Neither calculated nor measured, every value below is a machine-learned model's estimate of what the named method would find. Some random noise has been added.

Applied to an extra Nb atom between lattice sites at the plane of contact between amorphous Zr0.7La0.3O1.85 and Si(001) (remark: an idealized interface; a learned potential made the glass), ML-predicted r2SCAN gives the dopant segregation energy as 0.06 eV.
ML-predicted r2SCAN puts the solute segregation energy (energy with the dopant at its preferred interface site less that with it in the semiconductor) for an interstitial Nb atom at the interface of Mo3Ge (A15) on Ge(111) (remark: an idealized interface) at about -2.8 eV.
Modelling the Be_Si substitutional defect where RhGe (MnP type) meets Si(001) (remark: an idealized interface) with ML-predicted r2SCAN, one finds that the best-site segregation energy is about -1.23 eV.
Going by ML-predicted r2SCAN, the best-site segregation energy for the ZrH/Si(110) interface with one Au atom in an interstitial position (remark: an idealized interface) should be -3.3 eV.
The ML-predicted r2SCAN prediction for the segregation energy (best interface site versus semiconductor bulk, negative values favour pile-up) of S at an interstitial site placed at the NbGe2-on-Si(111) interface (remark: an idealized interface) is -2.2 eV.
For one F atom in an interstitial position sitting between the IrSi (MnP type) film and the Si(110) surface (remark: an idealized interface), the ML-predicted r2SCAN best-site segregation energy (interface minus semiconductor interior) is -1.5 eV.
The ML-predicted r2SCAN result for the dopant segregation energy (positive if the dopant prefers the semiconductor interior to every interface site) of the PdBi2/SiGe(110) heterointerface hosting the Sc_i defect (remark: an idealized interface) is about -2.0 eV.
For an interface between Zr2Si (relaxed from COD 2310931) and Si(111) containing the W interstitial (remark: an idealized interface), the ML-predicted r2SCAN segregation energy (dopant energy at the best interface site minus that inside the semiconductor) is -2.7 eV.
Question: For a single O interstitial at the buried interface of TaGe2 (CrSi2 type)-covered Si(001) (remark: an idealized interface), what is the interfacial segregation energy in ML-predicted r2SCAN? Answer: -0.3 eV.
System: the Al/Ge(111) interface with the vanadium interstitial (remark: an idealized interface); functional: ML-predicted r2SCAN; segregation energy (energy change on moving the dopant from inside the semiconductor to its most stable interface site): -2.04 eV.
Estimated interfacial segregation energy (energy at the preferred interface site, taking the semiconductor interior as zero) for Na at an interstitial site at the Na/Si(110) interface (remark: an idealized interface) (ML-predicted r2SCAN): -1.52 eV.
The ML-predicted r2SCAN functional places the segregation energy (dopant energy at the best interface site minus that inside the semiconductor) for an interstitial O atom at the interface that Si(111) forms with Re (hcp) (remark: an idealized interface) at -0.2 eV.
Estimated bulk-to-interface transfer energy (dopant energy at the best interface site minus that in the semiconductor) for As on the Ge sublattice at the interface that Ge(110) forms with Ti5Si3 (remark: an idealized interface) (ML-predicted r2SCAN): -1.7 eV.
Next is Mn at an interstitial site at an interface site in the Ti3Pt5/Si(110) stack (remark: an idealized interface), where ML-predicted r2SCAN puts the segregation energy per atom (most stable interface position minus a position inside the semiconductor) at -2.3 eV.
With exchange and correlation described by ML-predicted r2SCAN, the dopant segregation energy for H at an interstitial site placed at the EuSi2 (ThSi2 type)-on-Si(001) interface (remark: an idealized interface) is -1.75 eV.
The predicted segregation energy per atom (most stable interface position minus a position inside the semiconductor) for Co at an interstitial site where CaSi (CrB type) meets Si(110) (remark: an idealized interface), using ML-predicted r2SCAN, is -1.8 eV.
With ML-predicted r2SCAN, the segregation energy (dopant energy at the best interface site minus that inside the semiconductor) for substitutional B at the interface of HfGa2 on Ge(001) (remark: an idealized interface) is -0.93 eV.
